1. CuAl3P2Se2 in P-4m2, N on Se's site, in the growth that favours it most: ML-r2SCAN with HSE06 band edges (remark: further charges may be stable) formation energy with Fermi level in mid gap 2.3 eV
2. TeSe in P3221, interstitial H: an ML model of the study of a defect (r2SCAN+rVV10, against HSE06's band edges) (remark: further charges may be stable) defect's formation energy in mid-gap, under the growth that favours it 1.6 eV
3. LaYSe3 in Cmcm, yttrium self-interstitial (Y_i), defect formation energy minimized over growth conditions: ML-r2SCAN+rVV10 with HSE06 band edges (remark: further charges may be stable) formation energy with Fermi level in mid gap 0.6 eV
4. GeSe in Pnma, boron at the germanium position (B_Ge), defect formation energy minimized over growth conditions: ML-r2SCAN+rVV10 with HSE06 band edges (remark: further charges may be stable) formation energy with Fermi level in mid gap 1.9 eV
5. Cu2InAlTe4 in I-42m, fluorine at the tellurium position (F_Te), defect formation energy minimized over growth conditions: ML-r2SCAN+rVV10 with HSE06 band edges (remark: further charges may be stable) formation energy with Fermi level in mid gap 2.4 eV
6. TeO2 in Fdd2, F on Te's site, in the growth that favours it most: ML-r2SCAN with HSE06 band edges (remark: further charges may be stable) formation energy with Fermi level in mid gap 2.4 eV
7. MoSeO in P6_3mc, selenium-on-molybdenum antisite (Se_Mo), defect formation energy minimized over growth conditions: ML-r2SCAN+rVV10 with HSE06 band edges (remark: further charges may be stable) formation energy with Fermi level in mid gap 4.2 eV
8. senarmontite (Sb4O6), nitrogen at the oxygen position (N_O): an ML model of the study of a defect (r2SCAN+rVV10, against HSE06's band edges) (remark: further charges may be stable) defect's formation energy in mid-gap, under the growth that favours it 2.0 eV
9. LuGaO3 in Pnma, Lu on Ga's site, in the growth that favours it most: ML-r2SCAN with HSE06 band edges (remark: further charges may be stable) formation energy with Fermi level in mid gap 1.3 eV
10. CaTi2O4 in Pbcm, chlorine at the oxygen position (Cl_O), defect formation energy minimized over growth conditions: ML-r2SCAN with HSE06 band edges (remark: further charges may be stable) formation energy with Fermi level in mid gap 2.2 eV
11. SrTiGeO5 in C2/c, titanium-on-germanium antisite (Ti_Ge), defect formation energy minimized over growth conditions: ML-r2SCAN with HSE06 band edges (remark: further charges may be stable) formation energy with Fermi level in mid gap 0.3 eV
12. LiTaO3 in R3c, chlorine at the oxygen position (Cl_O), defect formation energy minimized over growth conditions: ML-r2SCAN with HSE06 band edges (remark: further charges may be stable) formation energy with Fermi level in mid gap 0.5 eV
13. SrGa2S4 in Pnma, gallium self-interstitial (Ga_i), defect formation energy minimized over growth conditions: ML-r2SCAN with HSE06 band edges (remark: further charges may be stable) formation energy with Fermi level in mid gap 1.8 eV
14. Ba3CaSe4 in Cmmm, nitrogen at the selenium position (N_Se): an ML model of the study of a defect (r2SCAN+rVV10, against HSE06's band edges) (remark: further charges may be stable) defect's formation energy in mid-gap, under the growth that favours it 2.0 eV
15. As4S3 in Pnma, interstitial Te: an ML model of the study of a defect (r2SCAN+rVV10, against HSE06's band edges) (remark: further charges may be stable) defect's formation energy in mid-gap, under the growth that favours it 1.5 eV
16. CaSiN2 in Pbca, copper at the silicon position (Cu_Si), defect formation energy minimized over growth conditions: ML-r2SCAN with HSE06 band edges (remark: further charges may be stable) formation energy with Fermi level in mid gap 3.1 eV
17. MgZnO2 in Fd-3m, fluorine at the oxygen position (F_O), defect formation energy minimized over growth conditions: ML-r2SCAN with HSE06 band edges (remark: further charges may be stable) formation energy with Fermi level in mid gap -0.1 eV
18. Zn2Al2O5 in P2_1, phosphorus at the aluminum position (P_Al), defect formation energy minimized over growth conditions: ML-r2SCAN with HSE06 band edges (remark: further charges may be stable) formation energy with Fermi level in mid gap -0.2 eV
19. Y2Te3As2Se3 in P2_1/c, selenium-on-arsenic antisite (Se_As), defect formation energy minimized over growth conditions: ML-r2SCAN+rVV10 with HSE06 band edges (remark: further charges may be stable) formation energy with Fermi level in mid gap 1.1 eV
20. Al2SnO5 in Cmcm, hydrogen at an interstitial site (H_i): an ML model of the study of a defect (r2SCAN, against HSE06's band edges) (remark: further charges may be stable) defect's formation energy in mid-gap, under the growth that favours it 0.2 eV
21. GeS2 in P6_3/mmc, sodium at an interstitial site (Na_i), defect formation energy minimized over growth conditions: ML-r2SCAN+rVV10 with HSE06 band edges (remark: further charges may be stable) formation energy with Fermi level in mid gap 0.2 eV
22. ZrSnO4 in Cmmm, interstitial Cu: an ML model of the study of a defect (r2SCAN, against HSE06's band edges) (remark: further charges may be stable) defect's formation energy in mid-gap, under the growth that favours it 1.3 eV
23. InAlGe2Se2 in R3m, indium-on-aluminum antisite (In_Al), defect formation energy minimized over growth conditions: ML-r2SCAN with HSE06 band edges (remark: further charges may be stable) formation energy with Fermi level in mid gap 0.1 eV
24. HgCd2Se3 in Cc, tantalum at the mercury position (Ta_Hg), defect formation energy minimized over growth conditions: ML-r2SCAN+rVV10 with HSE06 band edges (remark: further charges may be stable) formation energy with Fermi level in mid gap 1.0 eV